interface of In0.375Al0.1875Ga0.4375As with In0.1875Al0.5625Ga0.25As, (001) orientation, at the in-plane lattice constant of CdS0.6875Se0.3125 by ML-HSE06 + SOC (remark: this method failed a lab check) → electron barrier from the first layer into the second 0.45 eV
interface of Ga0.5In0.5P with GaSb0.125As0.875, (001) orientation, at the in-plane lattice constant of Zn0.4375Cd0.5625Se by ML-HSE06 + SOC (remark: this method failed a lab check) → electron barrier from the first layer into the second -0.30 eV
In0.1875Ga0.8125As/InP on GaAs(001) by ML-HSE06 + SOC (remark: this method failed a lab check) → electron barrier from the first layer into the second 0.05 eV
In0.25Ga0.75N/In0.125Ga0.875N on In0.125Ga0.875N(0001) by ML-HSE06 + SOC (remark: this method failed a lab check) → electron barrier from the first layer into the second 0.29 eV
interface of Ga0.5625In0.4375As with AlP, (110) orientation, at the in-plane lattice constant of InP by ML-HSE06 + SOC (remark: this method failed a lab check) → electron barrier from the first layer into the second 0.31 eV
interface of AlP0.1875As0.8125 with Ga0.1875In0.8125P, (110) orientation, at the in-plane lattice constant of InP by ML-HSE06 + SOC (remark: this method failed a lab check) → electron barrier from the first layer into the second -0.34 eV
interface of In0.1875Ga0.8125As0.6875Sb0.3125 with InP0.6875As0.3125, (110) orientation, at the in-plane lattice constant of InP by ML-HSE06 + SOC (remark: this method failed a lab check) → electron barrier from the first layer into the second -0.03 eV
interface of In0.1875Al0.8125As0.625P0.375 with Ge, (001) orientation, at the in-plane lattice constant of Si0.21875Ge0.78125 by ML-HSE06 + SOC (remark: this method failed a lab check) → electron barrier from the first layer into the second 0.05 eV